Estimates, from a fitted model

Each compound, then its ML-estimated enthalpy of formation [eV/atom]
Au₄Sc (Pnma): -0.53
C₆Ca₃Mg₄O₂₁Ti: -2.48
PbTa₃: 0.02
Zr₀.₉Si₀.₁O₂: -3.73
BO₃ (Pnma): -1.32
Li₃Mg₂: -0.05
AlP₃SnZn: -0.43
FeS₆Sc₂Si: -1.47
Cs₂FeO₄Si: -2.35
germanium antimonide: -0.02
Mn₅.₈₈Fe₀.₁₂N₅.₄: -0.42
S₂TlZr: -1.36
Ba2Mg4Sn3: -0.52
CCo5: 0.06
BrCl3: -0.15
NaCaF3: -3.72
Lu2Pd2S: -1.27
Bi₂Cl₁₂Cs₄Cu: -1.59
H₄N₂Ni (R-3): -0.21
Sc3Fe3Au2F24: -2.81
CdLiS₂: -0.97
thulium monophosphide: -1.74
FeIO: -1.05
Pd₂Sc: -0.84
FeO₃Rb₃ (C2/m): -1.64
SbSn₃: -0.07
La₂O₄Zn: -3.18
I₄Mn: -0.43
PPtV: -0.72
BrS₆SiSm₃: -1.93
CuLiSe₂: -0.62
F₅Tl: -1.26